Machine-learning estimates, not calculations

Compound & Space group & System & Functional & Remark & Result \\
\hline
h-BN & - & one B atom in place of a host N atom and one Sc atom in place of a host B atom side by side & ML-predicted HSE06 & - & neutral-state association energy 0.59 eV \\
m-HfO2 & - & Fe on Hf's site next to interstitial H & ML-estimated HSE06 & shallow levels aren't counted & transition level above valence band (+2/+1) 0.35 eV \\
4H-SiC & - & interstitial O immediately neighbouring one Zn atom in place of a host Si atom & ML-predicted HSE06 & shallow levels aren't counted & +1/0 ionization level above the VBM 0.27 eV \\
baddeleyite (ZrO2) & - & one Ba atom in place of a host Zr atom with a single Ta atom replacing Zr as its nearest neighbour & ML-HSE06 & shallow levels aren't counted & E(+2/+1) − E_VBM 0.54 eV \\
2H-WSe2 & - & O occupying one Se site as a nearest neighbour of substitutional Cu on the W site & ML-HSE06 & shallow levels aren't counted & thermodynamic -1/-2 level above the valence band 0.86 eV \\
BAs & - & Zr interstitial in charge state +2, zinc-blende & surrogate r2SCAN & - & rate-limiting migration barrier 2.52 eV \\
wurtzite GaN & P63mc & single Zr atom replacing Ga as a nearest neighbour of substitutional Ta on the Ga site & surrogate HSE06 & - & binding energy (positive if they attract) (Ta_Ga(0) + Zr_Ga(+1) → Ta_Ga–Zr_Ga(+1)) 0.4 eV \\
hafnon, HfSiO4 & - & Na at a Hf site beside a Na_Hf substitution & ML-HSE06 & shallow levels aren't counted & -2/-4 transition level relative to the CBM (downward) 5.11 eV \\
orthorhombic Si2N2O & - & interstitially diffusing Mn [+3] & ML-r2SCAN & - & migration enthalpy 0.6 eV \\
diamond & - & germanium at a carbon site next to zirconium in place of one carbon atom & ML-predicted HSE06 & - & binding energy with the Fermi level at the valence band's top -0.35 eV \\
cubic GaP & - & C_i defect with a single Te atom replacing P as its nearest neighbour & ML-estimated HSE06 & shallow levels aren't counted & +2/+1 charge-state transition energy above the VBM 0.06 eV \\
SiGe, ordered as zinc blende (the real alloy is random) & - & interstitial Be next to interstitial K & ML-estimated HSE06 & - & pair binding energy at total charge +1 0.35 eV \\
tetragonal rutile SnO2 & - & extra H atom between lattice sites next to one B atom in place of a host Sn atom & ML-HSE06 & - & binding energy at E_F = the valence band's top 0.53 eV \\
alpha-quartz SiO2 & P3221 & Mg_Si-Na_i pair & ML-HSE06 & shallow levels aren't counted & transition level above valence band (+2/+1) 0.28 eV \\
crystalline InGaZnO4, with Ga and Zn ordered in rows & - & 1NN complex of a vacancy on the In sublattice with Y on the In sublattice & ML-predicted HSE06 & shallow levels aren't counted & thermodynamic charge transition level (-2/-3) from the valence band 1.51 eV \\
wurtzite AlN & - & O_N-Co_i complex & ML-estimated HSE06 & - & binding energy (positive if they attract) (O_N(+1) + Co_i(0) → O_N–Co_i(+1)) 0.35 eV \\
rutile TiO2 & - & C_O substitution paired with zinc on the titanium site & ML-predicted HSE06 & - & binding energy at E_F = mid-gap 1.55 eV \\
beta-Si3N4 & P63/m & P on Si's site next to Sn on Si's site & estimated HSE06 & shallow levels aren't counted & E_C − ε(-3/-5) 0.15 eV \\
silicon & - & Be interstitial paired with one S atom in place of a host Si atom at nearest-neighbour distance & ML-HSE06 & - & association energy for S_Si(0) + Be_i(0) → S_Si–Be_i(0) 1.2 eV \\
bulk 2H-MoS2 & - & As_Mo-V_S complex & ML-estimated HSE06 & - & charge-conserving binding energy for As_Mo(-1) + v_S(-1) → As_Mo–v_S(-2) 0.16 eV \\
Hf0.5Zr0.5O2 in hafnia's polar orthorhombic form, with Hf and Zr in alternate (001) planes & - & Cd_Hf-La_Zr complex & ML-estimated HSE06 & - & binding energy (positive if they attract) (Cd_Hf(0) + La_Zr(0) → Cd_Hf–La_Zr(0)) 0.85 eV \\
ZnSe & - & interstitial Mn atom, q = 0, zinc-blende & ML-HSE06 & - & migration barrier 0.53 eV \\
diamond-cubic Ge & - & P-on-Ge substitution immediately neighbouring the Zn-on-Ge substitution & ML-estimated HSE06 & - & binding energy (attraction positive) for P_Ge(+1) + Zn_Ge(-2) → P_Ge–Zn_Ge(-1) 0.9 eV \\
Cu2O & Pn-3m & N_i in the -3 charge state, cuprite & estimated r2SCAN & - & energy barrier for diffusion (excluding formation) 0.9 eV \\
tungstenite (WS2) & P63/mmc & nearest-neighbor pair of Lu replacing a W atom and Be on the W site & ML-HSE06 & - & binding energy (positive if they attract) (Be_W(0) + Lu_W(-1) + h⁺ → Be_W–Lu_W(0)) 1.12 eV \\
TaC & Fm-3m & Ta-site Ba with an adjacent Ta vacancy, rock-salt & estimated r2SCAN & - & diffusion barrier 4.83 eV \\
wurtzite BeO & - & complex of Ba at a site normally held by Be and a single Li atom replacing Be at nearest-neighbour separation & ML-HSE06 & - & complex binding energy with E_F at mid-gap 0.21 eV \\
wurtzite ZnO & P63mc & P on O's site next to S on O's site & ML-HSE06 & shallow levels aren't counted & transition level above valence band (+3/+1) 0.45 eV \\
ZnS & - & diffusing F interstitials carrying total charge +1, zinc-blende & surrogate HSE06 & - & migration energy 1.8 eV \\
hexagonal La2O3 & - & hafnium replacing a lanthanum atom paired with an In_La substitution & surrogate HSE06 & shallow levels aren't counted & thermodynamic charge transition level (-2/-3) from the valence band 5.05 eV \\
CaF2 & - & Ta atom at an interstitial site [+1], fluorite-type & ML-estimated r2SCAN & - & long-range migration barrier 1.74 eV \\
sapphire (Al2O3) & - & substitutional Te on the O site directly beside one Zn atom in place of a host Al atom & estimated HSE06 & shallow levels aren't counted & +2/+1 level, VBM-referenced 1.4 eV \\